| Crystal | Symmetry | Case | Method | Remark | Result |
|---|---|---|---|---|---|
| Mg2Cu2Rh | I4/m | Cu migration by the interstitial mechanism, path: the easiest | ML-r2SCAN on a learned potential's paths | - | Em 0.22 eV |
| Sr3LaScAu2O9 | P21, #4 | - | ML-DFT (r2SCAN) | without LO-TO splitting | highest Γ-point phonon frequency 667 cm⁻¹ |
| CuAl–Si(111) interface | - | - | ML-r2SCAN with HSE06 band edges | this method failed a lab check | barrier height ΦBn 0.59 eV |
| Sn2GeSiS4 | C2, #5 | (100) facet | ML-r2SCAN+rVV10 | - | surface energy 0.30 J/m2 |